Formula, Theory, Energy per unit interface area [J/m²]
3C-SiC (110) contacted by rhenium diboride, ML-r2SCAN, 3.4
V2B3 on Si(110), ML-r2SCAN, 1.5
In2AsP (110) contacted by divanadium hydride, ML-r2SCAN, 0.6
diamond (110) contacted by MgEr, ML-r2SCAN, 2.8
PdCu3 on GaP(001), ML-r2SCAN, 0.8
ZrRuSi on ZnSe(001), ML-r2SCAN, 0.4
InAlP2 (001) contacted by La3S4, ML-r2SCAN, 0.4
O-terminated diamond (001) contacted by Er5Ga3, ML-r2SCAN, -6.2
ZrSi2 on GaSb(110), ML-r2SCAN, 0.7
aluminum antimonide (001) contacted by ScRu, ML-r2SCAN, -0.3
Ti3AlC2 on 3C-SiC(001), ML-r2SCAN, -0.1
aluminum nitride (0001) contacted by niobium monoxide, ML-r2SCAN, -1.0
gallium phosphide (001) contacted by gallium, ML-r2SCAN, 0.7
H-terminated diamond (110) contacted by La3In, ML-r2SCAN, -0.1
ZrPt3 on AlGaN2(10-10), ML-r2SCAN, 1.6
c-BN (110) contacted by yttrium, ML-r2SCAN, 1.0